Estimated by a model fitted to DFT

Formula	Theory	Remark	Result
TmIn₃(110) on top of WSi₂(001)	ML-predicted r2SCAN+rVV10	-	work per unit area to separate the interface into two free surfaces 2.42 J m-2
ZrSi(001) on top of Pt₂Te₃(0001)	ML-predicted r2SCAN+rVV10	-	work per unit area to separate the interface into two free surfaces 1.25 J m-2
R-3c LaAlO3(11-20) on I41/amd TiO2(101)	ML-predicted r2SCAN+rVV10	-	work per unit area to separate the interface into two free surfaces 1.43 J m-2
I4/mmm Gd2BiO2(101) on Pbcn V2C(110)	ML-predicted r2SCAN+rVV10	-	work per unit area to separate the interface into two free surfaces 3 J m-2
ZnGa₂O₄(110) on top of Mg₂GeO₄(110)	ML-predicted r2SCAN+rVV10	-	work per unit area to separate the interface into two free surfaces 4.35 J m-2
P-3m1 ZrTe2(0001) on P42/mnm MgSb2O6(001)	ML-predicted r2SCAN+rVV10	this method failed a lab check: work of separation	work per unit area to separate the interface into two free surfaces 0.4 J m-2
PtTe(0001) on top of Cs₂GeF₆(111)	ML-predicted r2SCAN+rVV10	this method failed a lab check: work of separation	work per unit area to separate the interface into two free surfaces 0.16 J m-2
Bi(0001) on top of Cs₂P₃(001)	ML-predicted r2SCAN+rVV10	this method failed a lab check: work of separation	work per unit area to separate the interface into two free surfaces 0.23 J m-2
PtGe(001) on top of SrTiO₃(100)	ML-predicted r2SCAN+rVV10	this method failed a lab check: work of separation	work per unit area to separate the interface into two free surfaces 1.19 J m-2
P-3m1 SrZn2As2(10-11) on R-3m RbSmSe2(10-11)	ML-predicted r2SCAN+rVV10	-	work per unit area to separate the interface into two free surfaces 0.55 J m-2
P63/mmc Ru(0001) on R-3 La4Ti3O12(01-12)	ML-predicted r2SCAN+rVV10	this method failed a lab check: work of separation	work per unit area to separate the interface into two free surfaces 1.27 J m-2
SnO₂(100) on top of CsAgO(110)	ML-predicted r2SCAN+rVV10	-	work per unit area to separate the interface into two free surfaces 0.54 J m-2
P4132 Ta3Al2C(100) on Fm-3m BaTe(100)	ML-predicted r2SCAN+rVV10	this method failed a lab check: work of separation	work per unit area to separate the interface into two free surfaces 1.57 J m-2
LaMg₃(100) on top of CaF₂(110)	ML-predicted r2SCAN+rVV10	this method failed a lab check: work of separation	work per unit area to separate the interface into two free surfaces 0.83 J m-2
Cu(111) on top of BaSe₃(100)	ML-predicted r2SCAN+rVV10	this method failed a lab check: work of separation	work per unit area to separate the interface into two free surfaces 1.69 J m-2
Mo(110) bonded to Sc-terminated ScB₂(11−21) (aluminium diboride structure)	ML-predicted r2SCAN+rVV10	this method has passed no lab check, and failed one on pairs that react	reversible work per unit area to separate the interface into two free surfaces 2.81 J m-2
Im-3m Fe(110) on R3m NiS(02-21)	ML-predicted r2SCAN+rVV10	-	work per unit area to separate the interface into two free surfaces 2.88 J m-2
Pnma Nb2C(100) on Im-3m Li(100)	ML-predicted r2SCAN+rVV10	-	work per unit area to separate the interface into two free surfaces 2.25 J m-2
P21/m Ir4Si5(001) on Pnma PtGe(001)	ML-predicted r2SCAN+rVV10	-	work per unit area to separate the interface into two free surfaces 3.32 J m-2
MoGe₂(001) on top of rhombohedral GeTe(11-20)	ML-predicted r2SCAN+rVV10	this method failed a lab check: work of separation	work per unit area to separate the interface into two free surfaces 1.86 J m-2
Pnma Cr3C(010) on Im-3m V(110)	ML-predicted r2SCAN+rVV10	-	work per unit area to separate the interface into two free surfaces 5.78 J m-2
Y(0001) bonded to HfO₂(100) (polar orthorhombic hafnia structure)	ML-predicted r2SCAN+rVV10	this method failed a lab check: a work of adhesion's change between two substrates	reversible work per unit area to separate the interface into two free surfaces 2.3 J m-2
Nb₂AlC(0001) on top of Sr(10-10)	ML-predicted r2SCAN+rVV10	-	work per unit area to separate the interface into two free surfaces 1.97 J m-2
Pd(001) bonded to Mo₂B(101) (CuAl2 structure)	ML-predicted r2SCAN+rVV10	this method has passed no lab check, and failed one on pairs that react	reversible work per unit area to separate the interface into two free surfaces 4.82 J m-2
Co₂FeAl(100) on top of Bi₂O₂Se(112)	ML-predicted r2SCAN+rVV10	this method failed a lab check: work of separation	work per unit area to separate the interface into two free surfaces 1.85 J m-2
HfW₂(111) on top of La₁₀Si₈O₃(10-10)	ML-predicted r2SCAN+rVV10	-	work per unit area to separate the interface into two free surfaces 3.48 J m-2
Cu₃Ge(001) on top of cubic GeTe(100)	ML-predicted r2SCAN+rVV10	this method failed a lab check: work of separation	work per unit area to separate the interface into two free surfaces 1.26 J m-2
Pnma FeB(110) on I4/mcm W5Si3(110)	ML-predicted r2SCAN+rVV10	-	work per unit area to separate the interface into two free surfaces 4.34 J m-2
NiCl₂(0001) on top of LaNbO₄(110)	ML-predicted r2SCAN+rVV10	-	work per unit area to separate the interface into two free surfaces 0.36 J m-2
R-3m RbErO2(0001) on C2/m MnPS3(001)	ML-predicted r2SCAN+rVV10	-	work per unit area to separate the interface into two free surfaces 0.27 J m-2
Te₂O₅(001) on top of Li₂O(111)	ML-predicted r2SCAN+rVV10	-	work per unit area to separate the interface into two free surfaces 0.47 J m-2
WSi₂(110) on top of YbIn(111)	ML-predicted r2SCAN+rVV10	-	work per unit area to separate the interface into two free surfaces 2.45 J m-2